In place of calculations or measurements, all entries below give a machine-learned model's estimate of what the named method would yield. Some random noise has been added.

Going by surrogate r²SCAN, the segregation energy (dopant energy at the best interface site minus that inside the semiconductor) for a single sulfur atom replacing Si at the junction of Ir$_{2}$Si and silicon(110) (remark: an idealized interface) should be -2.3 eV.
For the interfacial segregation energy for one aluminum atom in place of a host Ge atom located at the germanium(111)/nickel disilicide boundary (remark: an idealized interface), the surrogate r²SCAN value is -1.02 eV.
Result for an extra niobium atom between lattice sites in the interfacial region of iron tetraboride/SiGe(001) (remark: an idealized interface), surrogate r²SCAN level, interfacial segregation energy: -3.3 eV.
With surrogate r²SCAN, the interface segregation energy (referenced to the dopant inside the semiconductor, negative if the best interface site attracts it) for substitutional aluminum on the Si site at the plane of contact between niobium digermanide and silicon(001) (remark: an idealized interface) is -1.3 eV.
The surrogate r²SCAN result for the segregation energy per atom (most stable interface position minus a position inside the semiconductor) of the tantalum interstitial at an interface site in the a-Sc$_{0.6}$La$_{0.4}$O$_{1.5}$/silicon(001) stack (remark: an idealized interface; a learned potential made the glass) is -2.7 eV.
Question: For an extra nitrogen atom between lattice sites at the interface of lanthanum disilicide (ThSi2 type) on SiGe(001) (remark: an idealized interface), what is the bulk-to-interface segregation energy in surrogate r²SCAN? Answer: about -2.21 eV.
The entry for thallium (hcp) on SiGe(001) with the zirconium interstitial at the interface (remark: an idealized interface) records the surrogate r²SCAN dopant segregation energy as about -1.77 eV.
Property: energy of segregation (dopant at the optimal interface site minus dopant in the semiconductor); system: nitrogen at an interstitial site in the interfacial region of gadolinium monosilicide/SiGe(110) (remark: an idealized interface); surrogate r²SCAN value: -4.26 eV.
For interstitial sodium at the interface between alpha-FeSi$_{2}$ and SiGe(001) (remark: an idealized interface), we find the surrogate r²SCAN segregation energy to be -2.28 eV.
The predicted segregation energy for the C_i defect located at the silicon(111)/niobium trialuminide boundary (remark: an idealized interface), using surrogate r²SCAN, is -2.69 eV.
